Surrogate-model predictions

formula	theory	remark	work of separation W_sep [J m⁻²]
Im-3m Cr(100)/F-43m InSb(100)	ML-estimated r²SCAN+rVV10	this method failed a lab check: work of separation	1.99
P63/mmc Sr(10-11) on Im-3m Mo(110)	ML-estimated r²SCAN+rVV10	-	1.98
R-3m LiRhO2(10-14)/Pbam PbZrO3(001)	ML-estimated r²SCAN+rVV10	-	2.34
Cmc21 WP2(021)/P6/mmm TaB2(10-12)	ML-estimated r²SCAN+rVV10	-	2.88
Pnma Ca3SiO(100) on Fm-3m NaI(100)	ML-estimated r²SCAN+rVV10	-	0.42
P21212 Pd7Se4(010)/Immm Sr2PdO3(001)	ML-estimated r²SCAN+rVV10	this method failed a lab check: work of separation	0.93
P4/mbm Ta3B2(100)/P3121 IrGe4(10-11)	ML-estimated r²SCAN+rVV10	-	3.84
P4/mmm NbIr(100)/Cmcm YGe3(001)	ML-estimated r²SCAN+rVV10	-	3.66
Cmcm Nb2B3(010)/P4/mbm Hf3Ge2(100)	ML-estimated r²SCAN+rVV10	-	4.01
Fm-3m VH2(110) on Pm-3m VIr3(100)	ML-estimated r²SCAN+rVV10	-	4.32
I-42m V3S(110)/F-43m GaAs(110)	ML-estimated r²SCAN+rVV10	this method failed a lab check: work of separation	1.66
Fd-3m ScNi2(111)/Fm-3m LaSe(100)	ML-estimated r²SCAN+rVV10	-	2.18
P6322 Ni3N(11-21) on P63mc PbI2(0001)	ML-estimated r²SCAN+rVV10	this method failed a lab check: work of separation	0.68
Fm-3m HfN(100)/Pm-3m YPt3(100)	ML-estimated r²SCAN+rVV10	-	3.81
La(111) bonded to BaO-terminated BaSnO3(001) (cubic perovskite type)	ML-estimated r²SCAN+rVV10	this method failed a lab check: a work of adhesion's change between two substrates	1.21
NiAl(110) bonded to ZrN(110) (rock salt type)	ML-estimated r²SCAN+rVV10	this method has passed no lab check, and failed one on pairs that react	2.88
Pm-3m TiRu(100) on Cmmm BiTi8O7(010)	ML-estimated r²SCAN+rVV10	-	3.59
Fd-3m YPt2(111)/P4/mmm NbIr(110)	ML-estimated r²SCAN+rVV10	-	4.19
P4/mmm MnPt(001)/Fd-3m CoAl2O4(100)	ML-estimated r²SCAN+rVV10	this method failed a lab check: work of separation	2.74
P6/mmm NbAu2(10-10)/P-3m1 ZrS2(0001)	ML-estimated r²SCAN+rVV10	this method failed a lab check: work of separation	1.96
Fddd TiSi2(001)/Fm-3m DyH2(111)	ML-estimated r²SCAN+rVV10	-	2.09
P63/mmc C(0001)/R-3m CaUO4(01-12)	ML-estimated r²SCAN+rVV10	this method failed a lab check: work of separation	0.25
Pbca HfO2(001)/Fm-3m TbN(100)	ML-estimated r²SCAN+rVV10	-	1.95
P6/mmm YbSi2(11-20)/P4132 Ta3Al2C(100)	ML-estimated r²SCAN+rVV10	-	2.92
P21/m ZrSe3(001)/Cmc21 Ca3Ti2O7(100)	ML-estimated r²SCAN+rVV10	-	0.44
Cmcm SrSn(001) on R-3m Ba3V2O8(0001)	ML-estimated r²SCAN+rVV10	this method failed a lab check: work of separation	0.48
P4/mmm TiAl(001)/Pmc21 AlInN2(100) [wurtzite (11-20)]	ML-estimated r²SCAN+rVV10	this method failed a lab check: work of separation	3.67
I4/mmm Hf3Te2(001)/Pm-3m ZrIr3(100)	ML-estimated r²SCAN+rVV10	-	1.75
Fm-3m TaN(100)/R-3m SrZrN2(10-14)	ML-estimated r²SCAN+rVV10	this method failed a lab check: work of separation	1.27
P4/mmm MnIr(101)/P4/nmm TmOI(001)	ML-estimated r²SCAN+rVV10	this method failed a lab check: work of separation	0.71
Fm-3m Ag(110)/P63/mmc MoS2(0001)	ML-estimated r²SCAN+rVV10	this method failed a lab check: work of separation	0.84
P4/mmm TiAl(110)/I4/mmm Sr2TiO4(001)	ML-estimated r²SCAN+rVV10	this method failed a lab check: work of separation	2.08